According to ML-HSE06 + SOC, the junction between Sn0.09375Ge0.90625 and AlSb0.625As0.375, pseudomorphic on In0.625Al0.375As(001) (remark: this method failed a lab check) has a hole barrier from the first layer into the second of 0.70 eV.

At the ML-HSE06 + SOC level, the junction between Al0.9375Ga0.0625As0.3125Sb0.6875 and Mg0.3125Cd0.6875Se, pseudomorphic on InP(110) (remark: this method failed a lab check) shows a hole barrier from the first layer into the second of 1.43 eV.

At the ML-HSE06 + SOC level, the junction between In0.4375Al0.4375Ga0.125As and Al0.75In0.25P, pseudomorphic on GaAs(110) (remark: this method failed a lab check) shows a hole barrier from the first layer into the second of 0.80 eV.

According to ML-HSE06 + SOC, the junction between GaAs and Hg0.1875Zn0.1875Mg0.625S, pseudomorphic on AlP(001) (remark: this method failed a lab check) has a hole barrier from the first layer into the second of 1.89 eV.

According to ML-HSE06 + SOC, the junction between AlP0.25As0.75 and Ga0.6875In0.3125As, pseudomorphic on GaAs(001) (remark: this method failed a lab check) has a hole barrier from the first layer into the second of -0.79 eV.

At the ML-HSE06 + SOC level, In0.125Al0.625Ga0.25N/Mg0.3125Zn0.6875O on ZnO(10−10) (remark: this method failed a lab check) shows a hole barrier from the first layer into the second of -0.02 eV.

According to ML-HSE06 + SOC, GaAs0.75Sb0.25/GaAs0.9375P0.0625 on InP(001) (remark: this method failed a lab check) has a hole barrier from the first layer into the second of 0.14 eV.

At the ML-HSE06 + SOC level, the junction between InP0.375As0.625 and Hg0.3125Cd0.6875S0.625Se0.375, pseudomorphic on InP(001) (remark: this method failed a lab check) shows a hole barrier from the first layer into the second of 0.72 eV.